Surrogate-model predictions

## monoclinic HfO2 (P21/c), nearest-neighbor pair of interstitial Li and substitutional Nb on the Hf sublattice
surrogate HSE06 results
remark: shallow levels aren't counted
+2/+1 thermodynamic level (from VBM): 3.48 eV

## A-type La2O3, F on O's site next to Zn on La's site
ML-predicted HSE06 results
binding energy (positive if they attract) (F_O(+1) + Zn_La(-1) → F_O–Zn_La(0)): 0.48 eV

## HfZrO4 (Pc), zinc on the hafnium site next to a missing hafnium atom, an ordered alloy
ML-predicted HSE06 results
remark: shallow levels aren't counted
-1/-2 ionization level above the VBM: 1.48 eV

## tetragonal ZrO2, diffusing Al interstitials with charge +3
ML-r2SCAN results
rate-limiting migration barrier: 2.09 eV

## diamond (C), nearest-neighbour configuration of the Be_i defect and an interstitial Be atom
ML-predicted HSE06 results
binding energy of the complex formed via Be_i(0) + Be_i(+1) → Be_i–Be_i(+1): 1.32 eV

## diamond cubic Si (Fd-3m), Ag on Si's site next to interstitial vanadium (V, which isn't a vacancy)
ML-HSE results
Eb for Ag_Si¹⁻ + vanadium_i⁰ -> (Ag_Si-vanadium_i)¹⁻ (positive = bound): 1.91 eV

## sphalerite ZnSe, one C atom in an interstitial position next to the Ca_Zn substitutional defect
surrogate HSE06 results
energy lowering upon pairing, Ca_Zn(0) + C_i(-1) → Ca_Zn–C_i(-1): 0.32 eV

## Al2O3, Sn_int(+2), θ-phase
ML-r2SCAN results
migration barrier: 1.23 eV